Estimates, from a fitted model

For each compound: ML-estimated elastic constant C13 [gigapascals]; ML-estimated modulus of compression [GPa]
Se$_{0.98}$S$_{0.02}$ 19 14.3
DySi2Sn2 51 72
HfRb 6.4 12.0
SrLa$_{2}$MgC$_{2}$O$_{9}$ 63 104
Cs$_{2}$Mg(CO$_{3}$)$_{2}$ 22 39.6
HNi2Si2C 110 150
Sr$_{3}$Co$_{2}$WO$_{9}$ 110 149
YMg$_{2}$Mn$_{2}$C (I4/mmm, no. 139) 40 82
TiSn 59 101
In$_{0.95}$Bi$_{0.05}$PS$_{4}$ 22 23.5
Li2CuSi3 40 72
Co0.931Fe0.049Mg0.01Ni0.01CO3 78 126
Sn$_{3}$Si 43 55
GaFe$_{6}$ 110 144
Ba$_{9}$SiB$_{6}$O$_{20}$ 51 70